Machine-learning estimates, not calculations

cubic LaMg(110)/tetragonal Mo2B(001) | ML-predicted r2SCAN+rVV10 | work of separation (WoS) 2.92 J m-2
cubic Laves phase LuIr2(110)/tetragonal NiSi3P4(102) | ML-predicted r2SCAN+rVV10 (remark: this method failed a lab check: work of separation) | work of separation (WoS) 3.67 J m-2
TaN(10-11) (P-62m)/orthorhombic ZrTe5(010) | ML-predicted r2SCAN+rVV10 | work of separation (WoS) 0.88 J m-2
interface between Tl(0001) and WC-ended ζ-Fe2N-structured W2C(110) | ML-predicted r2SCAN+rVV10 (remark: this method has passed no lab check, and failed one on pairs that react) | interfacial cleavage energy 1.73 J m-2